These calculated values have been blurred a little, so none is exact.

If you need the metastable transition level ε(+/2+) measured down from the CBM for C on O's site next to Ti on Hf's site in HfZrO4 (Pc, an ordered alloy), approximate DFT-HSE06 gives about 2.1 eV.
For a system consisting of the complex formed by hafnium-site yttrium and oxygen-site carbon (YHf–CO) in orthorhombic hafnium(IV) oxide (HfO2) (Pca21, No. 29), the approximate DFT-HSE06 metastable transition level ε(+/2+) measured down from the CBM is about 3.3 eV.
What does approximate DFT-HSE06 give for the metastable transition level ε(2+/3+) measured down from the CBM of the complex formed by an interstitial lithium atom and oxygen-site carbon (Li_i–C_O) in monoclinic hafnium(IV) oxide (P21/c, No. 14)? about 2.7 eV.
In the approximate DFT-HSE06 description of the complex formed by an interstitial oxygen atom and silicon-site aluminum (O_i–Al_Si) in beta-trisilicon tetranitride (P63/m, No. 176) (remark: the host may rearrange around Al_Si–O_i(-3)), the metastable transition level ε(3-/2-) measured down from the CBM is 3.3 eV.
We report the approximate DFT-HSE06 metastable transition level ε(2-/-) measured down from the CBM for the complex formed by an interstitial hydrogen atom and silicon-site germanium (H_i–Ge_Si) in beta-trisilicon tetranitride (P63/m, No. 176) as about 0.05 eV.
With exchange and correlation described by approximate DFT-HSE06, the metastable transition level ε(+/2+) measured down from the CBM for the complex formed by aluminum-site scandium and nitrogen-site carbon (ScAl–CN) in aluminium nitride (AlN) is about 5.3 eV.
